# Properties predicted by machine learning for possibly hypothetical materials (not simulated directly)

Tl<sub>3</sub>Y<sub>2</sub>CaO<sub>7</sub> (#1); ML-r2SCAN and HSE06; highest longitudinal-optic (LO) polar mode frequency 612 cm-1
Ge<sub>10</sub>PtSe<sub>4</sub>S<sub>8</sub> (#41); ML-r2SCAN+rVV10 and r2SCAN; highest longitudinal-optic (LO) polar mode frequency 365 cm-1
Al<sub>2</sub>K<sub>3</sub>SbAs<sub>2</sub> (#194); ML-r2SCAN and r2SCAN+rVV10; highest longitudinal-optic (LO) polar mode frequency 385 cm-1
Co<sub>3</sub>Zn<sub>3</sub>V<sub>2</sub>As<sub>7</sub>O<sub>25</sub> (#15); ML-r2SCAN+U and HSE06; highest longitudinal-optic (LO) polar mode frequency 942 cm-1